Estimates, from a fitted model

For each compound: ML-estimated band gap [eV]; ML-estimated volume per atom [Å³]; ML-estimated zero-frequency dielectric constant
CsTmGa6FeTe12 0.77 31.7 13.1
ZnAg2GeS4 2.54 21.4 8.5
Ba2PbO2Mn2Se2 1.38 22.0 21.3
Cu1.9Co0.1O 2.40 12.74 7.8
Sm2O2(SiN2) 3.66 13.96 15.3
Ge(SO3)2 (P2_1/c) 5.82 14.24 6.1
La2BrClO2 5.43 20.1 13.6
TlBiAs1.5P0.5Se6 (P2_1) 1.18 27.1 35.7
OPbSe2 1.54 22.7 35.4
beryllium arsenide 1.33 14.31 13.0
Rb3NaO2 (P2_12_12_1) 2.83 22.3 10.7
thallic chloride 3.41 28.7 9.1
AgTe2(VO4)3 2.24 13.28 25.3
NaAlS2 (C2/c) 4.38 21.9 8.5
Li2GeMoS4 1.89 18.27 11.1
Gd2MnCdO6 2.20 12.19 20.0
N0.08I0.92 1.22 41.9 6.7
AgLiBaO2 2.84 16.06 17.1
Y2Na0.06K0.24O2.92 5.95 14.70 15.6
CsPr0.4Eu0.6HgSe3 1.64 31.9 12.5
Mg2Fe2Se2O3 1.10 14.64 14.7
CaHg2Sb2 0.17 27.8 27.3
Zn2SnGe0.98Si0.02P4 1.84 21.3 12.1
Ag6SiO4(TeO4) 1.58 13.91 10.8